Machine-learning estimates, not calculations

Q: What does ML-r2SCAN+rVV10 give for TiAl(101) on top of YVO4(110) (remark: this method failed a lab check: a work of adhesion's change between two substrates)?
A: The ideal work of separation is 1.74 J/m^2.

Q: What does ML-r2SCAN+rVV10 give for rhombohedral CsICl2(01-12) covered by rhombohedral InSe(0001)?
A: The ideal work of separation is 0.13 J/m^2.